ML estimates for possibly hypothetical materials (not calculations).

crystal & theory & remark & unrelaxed work of separation [J/m²] \\
\hline
crystalline Cr3TiN4/a-ZrO2 & ML-DFT-r2SCAN & a learned potential made the glass & 2.01 \\